ML estimates for real and hypothetical materials (not calculations)

Compound  Symmetry  System  Theory  Remark  Result
SrInIrAu  Amm2  -  ML-r2SCAN  -  incompressibility 75 GPa
tetragonal ordered Mg0.5Hg0.25Zn0.25Se  I-42m, no. 121  selenium vacancy, growth conditions most conducive to defect formation  ML-r2SCAN with HSE06 band edges  further charges may be stable  defect formation energy E^f for a mid-gap Fermi level 2.09 eV
monoclinic Li2CO3  C2/c, no. 15  -  ML-HSE06  -  ε∞ 2.28
Y16MgCuSi12Ni2  Amm2  -  ML-r2SCAN  -  ΔEf -0.79 eV atom⁻¹
a-SiO2/a-HfO2 heterostructure with a ternary oxide interlayer of 50 cation% Pt and 50 cation% Mg  -  -  ML-r2SCAN  a learned potential made the glass; this method failed a lab check; the HfO2 is largely crystalline  threshold voltage shift -0.402 V
amorphous Ni49Mg24La17Hf10 oxynitride with 50% N  -  -  ML-r2SCAN+rVV10  a learned potential made the glass  formation energy per atom (E_form) -1.62 eV atom⁻¹
tetragonal BaAu2SnSe4  P-421c, no. 114  (101) face  ML-r2SCAN+rVV10  -  E_surf 0.43 J m⁻²
Ca2Ag2Sn2SbAsO12  P-1  -  ML-PBEsol  -  predicted energy band gap 0.66 eV
BL ZrTiTe4  -  -  ML-r2SCAN+rVV10  this method failed a lab check  separation work 0.343 J m⁻²
ScZr3Ga2  P4/mmm  -  ML-r2SCAN  -  predicted energy band gap 0.00 eV
a-SiO2/a-HfO2 heterostructure with a ternary oxide interlayer of 75 cation% Pm and 25 cation% Y  -  -  ML-r2SCAN  a learned potential made the glass; this method failed a lab check; the HfO2 is largely crystalline  threshold voltage shift -0.521 V
triclinic C14H8AgN3O3  P-1, no. 2  sulfur in an interstitial position, growth conditions most conducive to defect formation  ML-r2SCAN with HSE06 band edges  further charges may be stable  defect formation energy E^f for a mid-gap Fermi level 1.31 eV